Approximate values from a learned model for possibly hypothetical materials (not first-principles results):

P-43m Cu3TaSe4(110) on F-43m ZnTe(110)
functional: ML-r2SCAN+rVV10
remark: this method failed a lab check
ideal work of separation: 0.54 J/m2

ZrRu (100) on cubic tantalum nitride (100), lattice match 2
functional: ML-r2SCAN+rVV10
remark: this method failed a lab check
ideal work of separation: 4.09 J/m2

tin (110) on argon (110)
functional: ML-r2SCAN+rVV10
remark: this method failed a lab check
ideal work of separation: 0.14 J/m2

cubic cadmium selenide (100) on AlGaAs2 (112) [zincblende (110)]
functional: ML-r2SCAN+rVV10
remark: this method failed a lab check
ideal work of separation: 0.68 J/m2

ruthenium diantimonide (010) on pentamolybdenum trisilicide (100)
functional: ML-r2SCAN+rVV10
remark: this method failed a lab check
ideal work of separation: 2.66 J/m2

rubidium iodide (100) on barium tungstate (001)
functional: ML-r2SCAN+rVV10
remark: this method failed a lab check
ideal work of separation: 0.38 J/m2

trigonal silica (10-10) on dicalcium aluminate (010)
functional: ML-r2SCAN+rVV10
remark: this method failed a lab check
ideal work of separation: 3.47 J/m2

Fm-3m ThSe(100) on I41/amd ZrSiO4(100)
functional: ML-r2SCAN+rVV10
remark: this method failed a lab check
ideal work of separation: 1.04 J/m2